This document contains no calculations or measurements, only machine-learned estimates of what each named method would give. Some random noise has been added.

For the Si_Al substitutional defect as a nearest neighbour of a single Fe interstitial in LaAlO3 (R-3c), the pair stabilization energy (energy saved by combining two neutral defects into a neutral complex) at the ML-HSE06 level of theory is 0.1 eV.
For the segregation energy (best interface site versus semiconductor bulk, negative values favour pile-up) for interstitial Ni at the boundary between Si(001) and a film of LaCu2 (remark: an idealized interface), the ML-r2SCAN value is about -2.2 eV.
Question: For a vacancy whose nearest neighbours include three Be in germanium with one W atom in an interstitial position attached (remark: all defects neutral), what is the interstitial-to-cluster binding energy in ML-HSE06? Answer: 2.6 eV.
This section concerns an extra C atom between lattice sites sitting between the La (fcc) film and the Ge(110) surface (remark: an idealized interface), whose dopant segregation energy (best interface site relative to the semiconductor interior, negative if the interface is preferred) in ML-r2SCAN is about -2.6 eV.
ML-HSE06 pair binding energy (energy of the isolated neutral defects minus that of the neutral pair) for Hf0.5Zr0.5O2 in hafnia's polar orthorhombic form, with Hf and Zr in alternate (001) planes containing one Cr atom in place of a host Hf atom and an extra Pt atom between lattice sites as nearest neighbours: about 5.0 eV.
The ML-r2SCAN result for the segregation energy (energy change on moving the dopant from inside the semiconductor to its most stable interface site) of the Sn_Si substitutional defect at the plane of contact between TiSb (relaxed from COD 1531830) and SiGe(001) (remark: an idealized interface) is -0.5 eV.
